In place of calculations or measurements, all entries below give a machine-learned model's estimate of what the named method would yield. Some random noise has been added.

Method: ML-predicted r2SCAN; property: segregation energy (minimum dopant energy over interface sites minus its energy within the semiconductor); structure: substitutional B on the Si site at an interface site in the amorphous Ho2Si2O7/Si(001) stack (remark: an idealized interface; a learned potential made the glass); value: 0.1 eV.
With exchange and correlation described by ML-predicted r2SCAN, the dopant segregation energy (positive if the dopant prefers the semiconductor interior to every interface site) for an extra S atom between lattice sites at the interface of Ge(110) with an overlayer of HfGe (remark: an idealized interface) is -1.41 eV.
[ML-predicted r2SCAN+rVV10] The relaxed work of separation (cost per unit area of detaching the film, with the impurity on the more favourable face) for the Pb(001)/N-ended Ti3AlN(001) (antiperovskite structure) interface after the addition of 2/3 ML of B (remark: this method has passed no lab check, and failed one on pairs that react) is about 1.00 J/m2.
Next is the nearest-neighbour pair of the Mn-on-Ge substitution and a single Y atom replacing Si in SiGe (F-43m), where ML-predicted HSE06 puts the complex binding energy (sum of the two neutral formation energies minus that of the neutral pair) at 1.98 eV.
The value we adopt for the ML-predicted r2SCAN relaxed separation work (lower of the values for leaving the impurity on the film or on the substrate) of a layer of Pd(001) on a substrate of W2C(111) (ζ-Fe2N structure) with F at a coverage of 1/2 ML sandwiched between them (remark: not checked against measurements) is 0.6 J/m2.
The ML-predicted HSE06 neutral-pair binding energy (positive when the pair is more stable than its separate neutral parts) for a single Cu interstitial next to the Au_Si substitutional defect in HfSiO4 is 5.7 eV.
For Nb at a site normally held by Si and the C interstitial on neighbouring sites in SiGe, the pair stabilization energy (energy saved by combining two neutral defects into a neutral complex) expected from ML-predicted HSE06 is about 2.2 eV.
Evaluating the bulk-to-interface segregation energy for Ti2In5 on SiGe(001) with the C interstitial at the interface (remark: an idealized interface) with ML-predicted r2SCAN gives -3.4 eV.
The ML-predicted r2SCAN functional places the segregation energy (best interface site versus semiconductor bulk, negative values favour pile-up) for a substitutional Mg atom at the plane of contact between amorphous Ta0.7La0.3O2.2 and Si(001) (remark: an idealized interface; a learned potential made the glass) at -1.5 eV.
For a single Nb interstitial held at a dopant-vacancy complex of composition Si3V in Ge, ML-predicted HSE06 gives the trap binding energy (last interstitial only, all species neutral, positive if trapped) as about 3.5 eV.
For the neutral-pair binding energy for the 1NN complex of one Li atom in an interstitial position with C on a host lattice site in Si, the ML-predicted HSE06 value is 0.13 eV.
